Estimated by a model fitted to DFT

[ML-estimated r2SCAN+rVV10] film of zinc metasilicate (110) on AgYTe2(001): interfacial work of separation = 0.89 J/m^2
[ML-estimated r2SCAN+rVV10] film of Sc3InN(110) on barium bismuthate (010) (remark: this method failed a lab check: work of separation): interfacial work of separation = 4.26 J/m^2
[ML-estimated r2SCAN+rVV10] film of HfMo2(100) on SrZnF4(001) (remark: this method failed a lab check: work of separation): interfacial work of separation = 2.02 J/m^2
[ML-estimated r2SCAN+rVV10] film of Cu3Au(111) on Ti3O(0001): interfacial work of separation = 4.06 J/m^2
[ML-estimated r2SCAN+rVV10] Fm-3m Al(111) on Pm-3m ScPt3(110): interfacial work of separation = 4.57 J/m^2
[ML-estimated r2SCAN+rVV10] film of BaAgP(10-10) on lithium iodide (100): interfacial work of separation = 0.43 J/m^2
[ML-estimated r2SCAN+rVV10] film of tantalum disilicide (0001) on magnesium diboride (10-11): interfacial work of separation = 2.92 J/m^2
[ML-estimated r2SCAN+rVV10] film of ruthenium diantimonide (110) on ScAl3C3(0001): interfacial work of separation = 1.83 J/m^2
[ML-estimated r2SCAN+rVV10] film of copper(110) on titanium digermanide (001): interfacial work of separation = 2.63 J/m^2
[ML-estimated r2SCAN+rVV10] film of PtSn2(110) on TmTl(111): interfacial work of separation = 2.02 J/m^2
[ML-estimated r2SCAN+rVV10] film of neodymium oxyselenide (0001) on zinc germanium phosphide (110): interfacial work of separation = 0.79 J/m^2
[ML-estimated r2SCAN+rVV10] zirconium carbide (001)/osmium(0001) interface (remark: this method has passed no lab check, and failed one on pairs that react): interfacial work of separation = 3.41 J/m^2
[ML-estimated r2SCAN+rVV10] film of ditantalum nitride (0001) on beryllium fluoride (10-10) (remark: this method failed a lab check: work of separation): interfacial work of separation = 1.33 J/m^2
[ML-estimated r2SCAN+rVV10] film of Ti2AlN(0001) on Ba5Nb4O15(0001) (remark: this method failed a lab check: work of separation): interfacial work of separation = 1.78 J/m^2
[ML-estimated r2SCAN+rVV10] film of rhodium(110) on trigonal silica(10-10) (remark: this method failed a lab check: work of separation): interfacial work of separation = 2.5 J/m^2
[ML-estimated r2SCAN+rVV10] Rh(001) on Mo2C(110) (ζ-Fe2N structure) (remark: this method has passed no lab check, and failed one on pairs that react): interfacial work of separation = 4.98 J/m^2
[ML-estimated r2SCAN+rVV10] film of niobium(110) on MgAu(110): interfacial work of separation = 3.25 J/m^2
[ML-estimated r2SCAN+rVV10] film of zirconium trialuminide (001) on silver zinc tin sulfide (110) (remark: this method failed a lab check: work of separation): interfacial work of separation = 1.41 J/m^2
[ML-estimated r2SCAN+rVV10] film of titanium monosilicide (001) on HfMo2(100): interfacial work of separation = 3.9 J/m^2
[ML-estimated r2SCAN+rVV10] film of LaPt2(110) on ceria(110) (remark: this method failed a lab check: work of separation): interfacial work of separation = 2.33 J/m^2
[ML-estimated r2SCAN+rVV10] Ca-terminated calcium zirconate (010)/osmium(0001) interface (remark: this method failed a lab check: a work of adhesion's change between two substrates): interfacial work of separation = 1.27 J/m^2
[ML-estimated r2SCAN+rVV10] P63/m Ti3Se4(10-10) on F-43m GaSb(110) (remark: this method failed a lab check: work of separation): interfacial work of separation = 0.86 J/m^2
[ML-estimated r2SCAN+rVV10] film of copper(111) on lithium antimonide (110) (remark: this method failed a lab check: work of separation): interfacial work of separation = 1.68 J/m^2
[ML-estimated r2SCAN+rVV10] film of Ti3O(10-10) on Mn2Au(001): interfacial work of separation = 3.22 J/m^2